Surrogate-model predictions

formula, symmetry, system, functional, remark, result
4H-silicon carbide, P63mc, yttrium-gallium pair (YSi–GaSi), ML-estimated HSE, shallow levels aren't counted, trap level Et − Ev (1-/2-) 1.41 eV
baddeleyite-type hafnium oxide, -, hydrogen-carbon pair (H(i)–C(Hf)), estimated HSE, shallow levels aren't counted, trap level Et − Ev (1-/3-) 4.71 eV
theta-alumina, -, zirconium-molybdenum pair (ZrAl–MoAl), ML-HSE, shallow levels aren't counted, trap level Et − Ev (1-/2-) 6.19 eV
monoclinic ZrO2, P21/c, Se on O's site next to a vacancy of O, surrogate HSE, shallow levels aren't counted, trap level Et − Ev (1+/0) 4.23 eV
wurtzite gallium nitride, P63mc, tin-silicon pair (SnGa–SiN), ML-HSE, shallow levels aren't counted, trap level Et − Ev (2+/1+) 0.61 eV